Calculated results with some random noise added

compound & space group & case & method & result \\
\hline
diamond cubic Si & - & first-neighbour pair formed by a single Ni interstitial and the Zn_Si substitutional defect & approximate HSE06 & ε(0/-1) measured down from the conduction band edge 0.81 eV \\
wurtzite AlN & P63mc & nitrogen atom at an interstitial site & approximate HSE06 & ε(+2/+1) measured down from the conduction band edge 4.47 eV \\